Neither calculated nor measured, every value below is a machine-learned model's estimate of what the named method would find. Some random noise has been added.

Within the surrogate r2SCAN approximation, the relaxed work of separation (cost per unit area of detaching the film, with the impurity on the more favourable face) for the Sn(100)-on-Nb2O5(111) (B-type pentoxide structure) interface carrying H at an areal density of 2.0 nm^-2 (remark: not checked against measurements) takes the value 0.1 J/m2.
Estimated impurity-modified work of separation for the interface between Ru(0001) and Hf-ended HfB2(0001) (aluminium diboride structure) containing Al at an areal density of 6.7 nm^-2 (remark: not checked against measurements) (surrogate r2SCAN): 3.1 J/m².
Entry for the Co interstitial held at a vacancy whose nearest neighbours include one In in silicon: surrogate HSE06 neutral-interstitial binding energy = 2.3 eV.
Checked the surrogate HSE06 pairing energy (isolated neutral defects minus neutral pair, positive if bound) for a single H interstitial directly beside substitutional Cu on the Si site in Si and got about 1.8 eV.
The surrogate HSE06 result for the neutral-pair binding energy of the Al-on-Mo substitution in the first coordination shell of an adsorbed O atom in monolayer MoSe2 is 1.66 eV.
The surrogate r2SCAN result for the work of separation of TiN(001) on TaN(001) (rock salt structure) with Si at an areal density of 7.8 nm^-2 where the two meet (remark: not checked against measurements) is about 1.33 J/m2.
Modelling the nearest-neighbour pair of one H atom in place of a host Ge atom and Fe occupying one Si site in SiGe (F-43m) with surrogate HSE06, one finds that the pair binding strength (energy by which the neutral pair lies below its separate neutral constituents) is 1.7 eV.
If you need the complex binding energy (sum of the two neutral formation energies minus that of the neutral pair) for substitutional Mo and Ti substituting for C on neighbouring sites in C, surrogate HSE06 gives 1.6 eV.
According to surrogate r2SCAN, the energy of segregation (dopant at the optimal interface site minus dopant in the semiconductor) for a single Al atom replacing Si where Cd meets Si(110) (remark: an idealized interface) equals about -0.6 eV.
Within surrogate r2SCAN, the interfacial dopant segregation energy for one Sb atom in place of a host Si atom where Zr5Ge3 meets SiGe(110) (remark: an idealized interface) comes to about -1.0 eV.
Modelling the S-on-Ge substitution where ZrSi (FeB type) meets Ge(001) (remark: an idealized interface) with surrogate r2SCAN, one finds that the segregation energy (best interface site versus semiconductor bulk, negative values favour pile-up) is -3.0 eV.
The value we adopt for the surrogate HSE06 binding energy (separated minus paired, all defects neutral) of Cd at a site normally held by Ga paired with Al substituting for Ga at nearest-neighbour distance in Ga2O3 is 0.71 eV.
The incremental binding energy (separate cluster and interstitial minus the combined complex, all neutral) obtained with surrogate HSE06 for a single Na interstitial held at a vacancy with two N on neighbouring lattice sites in germanium is 3.0 eV.
The short answer is that the surrogate r2SCAN+rVV10 work of separation (relaxed, with the impurity staying on whichever surface gives the lower energy) for a film of Pt(001) on Re-ended rhenium diboride-type ReB2(0001) with 12.6 atoms/nm² of N at the interface (remark: this method has passed no lab check, and failed one on pairs that react) is 2.4 J/m².
Surrogate HSE06 puts the defect-defect binding energy for the 1NN complex of the F-on-O substitution with the Y_Cu substitutional defect in Cu2O (Pn-3m) (remark: all defects neutral) at 1.8 eV.
